At the ML-HSE06 hybrid DFT level, amorphous Si72Sc17Al11 oxide (remark: a learned potential made the glass) shows a predicted band gap including tail states of 5.7 eV.
At the ML-HSE06 hybrid DFT level, amorphous 29.9Al2O3–51.9SiO2–18.2WO3 (mol%) (remark: a learned potential made the glass) shows a predicted band gap including tail states of 4.5 eV.
At the ML-HSE06 hybrid DFT level, a-Sb8Ge5S87 (remark: a learned potential made the glass) shows a predicted band gap (tail states excluded) of 2.7 eV.
According to ML-HSE06 hybrid DFT, a-Ge21As22Se57 (remark: a learned potential made the glass) has a predicted band gap (tail states excluded) of 2.2 eV.
At the ML-r²SCAN+D3 level, a-As10Si28Te62 (remark: a learned potential made the glass) shows a predicted band gap (tail states excluded) of 1.3 eV.
At the ML-HSE06 hybrid DFT level, a-Si0.87Sc0.13O1.383N0.368 (remark: a learned potential made the glass) shows a predicted band gap including tail states of 4.6 eV.
According to ML-HSE06 hybrid DFT, amorphous 37.9Y2O3–62.1GeO2 (mol%) (remark: a learned potential made the glass) has a predicted band gap including tail states of 4.9 eV.
According to ML-r2SCAN meta-GGA, amorphous 54.9SrO–35.2SiO2–9.9Al2O3 (mol%) (remark: a learned potential made the glass) has a predicted band gap including tail states of 4.1 eV.